At the ML-r2SCAN level, a Mo5 Si1(102) slab in Pmmn, #59 shows an average surface stress (f_xx + f_yy)/2 (positive in tension) of 2.98 N/m.
At the ML-r2SCAN+rVV10 level, a N1 Sr2(0001) slab in R3̄m, #166 shows an average surface stress (f_xx + f_yy)/2 (positive in tension) of 0.01 N/m.
According to ML-r2SCAN, a Cd1 Nb2 O6(101̄) slab in C2/m, #12 has an average surface stress (f_xx + f_yy)/2 (positive in tension) of 1.89 N/m.
At the ML-r2SCAN level, a Mo1 O5 Ra2(101) slab in Pnma, #62 shows an average surface stress (f_xx + f_yy)/2 (positive in tension) of 0.31 N/m.
At the ML-r2SCAN level, a Bi2 F2 O1 S1(130) slab in Pmc2₁, #26 shows an average surface stress (f_xx + f_yy)/2 (positive in tension) of 0.11 N/m.
At the ML-r2SCAN level, a B10 Ca1 La2 Se19(100) slab in C2, #5 shows an average surface stress (f_xx + f_yy)/2 (positive in tension) of 0.41 N/m.
According to ML-r2SCAN+rVV10, the (11-1) surface of Cs2TiSe3 in C2/m has an average surface stress (f_xx + f_yy)/2 (positive in tension) of 0.13 N/m.
According to ML-r2SCAN, a B1 P1(101̄0) slab in P6₃mc, #186 has an average surface stress (f_xx + f_yy)/2 (positive in tension) of -0.56 N/m.
At the ML-r2SCAN level, a Fe4 Sn1 Zr1(110) slab in F4̄3m, #216 shows an average surface stress (f_xx + f_yy)/2 (positive in tension) of 1.45 N/m.
According to ML-r2SCAN, an Er1 Re2(101̄1) slab in P6₃/mmc, #194 has an average surface stress (f_xx + f_yy)/2 (positive in tension) of 2.85 N/m.
According to ML-r2SCAN, a La5 Pd1 Te4(110) slab in I4/mmm, #139 has an average surface stress (f_xx + f_yy)/2 (positive in tension) of 0.79 N/m.
At the ML-r2SCAN level, a Cr5 Se6(21̄1̄4) slab in P3̄1c, #163 shows an average surface stress (f_xx + f_yy)/2 (positive in tension) of 1.15 N/m.
According to ML-r2SCAN, the (0001) surface of CaInGaSi2 in R-3m has an average surface stress (f_xx + f_yy)/2 (positive in tension) of 0.10 N/m.
According to ML-r2SCAN, a La5 O13 Si3(0001) slab in P6₃/m, #176 has an average surface stress (f_xx + f_yy)/2 (positive in tension) of 0.33 N/m.
At the ML-r2SCAN+rVV10 level, a Ba2 Sb1(001) slab in I4/mmm, #139 shows an average surface stress (f_xx + f_yy)/2 (positive in tension) of 0.72 N/m.
According to ML-r2SCAN, an Au2 Sb1(010) slab in Cmc2₁, #36 has an average surface stress (f_xx + f_yy)/2 (positive in tension) of 0.69 N/m.
At the ML-r2SCAN level, a Lu1 Si3(103) slab in I4/mmm, #139 shows an average surface stress (f_xx + f_yy)/2 (positive in tension) of 1.70 N/m.
According to ML-r2SCAN, a Ba2 O4 Zr1(010) slab in Pbam, #55 has an average surface stress (f_xx + f_yy)/2 (positive in tension) of 0.26 N/m.
At the ML-r2SCAN level, the (110) surface of ScAg in Pm-3m shows an average surface stress (f_xx + f_yy)/2 (positive in tension) of 1.21 N/m.
According to ML-r2SCAN, an As3 O9 Pr1(110) slab in C222₁, #20 has an average surface stress (f_xx + f_yy)/2 (positive in tension) of 0.30 N/m.
At the ML-r2SCAN level, a C6 Mg1 Zr5(131̄) slab in C2/m, #12 shows an average surface stress (f_xx + f_yy)/2 (positive in tension) of 1.95 N/m.
According to ML-r2SCAN, the (10-11) surface of O5Si in R32 has an average surface stress (f_xx + f_yy)/2 (positive in tension) of 0.14 N/m.
According to ML-r2SCAN, the (10-11) surface of SrHfN2 in R-3m has an average surface stress (f_xx + f_yy)/2 (positive in tension) of 0.92 N/m.
According to ML-r2SCAN, a Ca1 La1 Nb1 O5(010) slab in C2/c, #15 has an average surface stress (f_xx + f_yy)/2 (positive in tension) of 0.46 N/m.
According to ML-r2SCAN, a Ba2 H6 Mg1(202̄3) slab in P3̄m1, #164 has an average surface stress (f_xx + f_yy)/2 (positive in tension) of 0.19 N/m.
According to ML-r2SCAN, a Bi3 Mn5(101̄2) slab in P6₃/mcm, #193 has an average surface stress (f_xx + f_yy)/2 (positive in tension) of 0.71 N/m.
According to ML-r2SCAN, the (101) surface of MgSiP2 in I-42d has an average surface stress (f_xx + f_yy)/2 (positive in tension) of 2.18 N/m.
At the ML-r2SCAN level, a Co2 Ga1 Mo1(112) slab in I4/mmm, #139 shows an average surface stress (f_xx + f_yy)/2 (positive in tension) of 3.19 N/m.
At the ML-r2SCAN+U level, a Cr3 O14 P4(011̄) slab in P1, #1 shows an average surface stress (f_xx + f_yy)/2 (positive in tension) of 0.84 N/m.
At the ML-r2SCAN level, a Ge2 Ni5 Si1(114) slab in I4/mmm, #139 shows an average surface stress (f_xx + f_yy)/2 (positive in tension) of 3.64 N/m.
According to ML-r2SCAN, a Gd1 Ir2(311) slab in Fd3̄m, #227 has an average surface stress (f_xx + f_yy)/2 (positive in tension) of 2.58 N/m.
According to ML-r2SCAN, the (001) surface of RuIr3O8 in Immm has an average surface stress (f_xx + f_yy)/2 (positive in tension) of 1.06 N/m.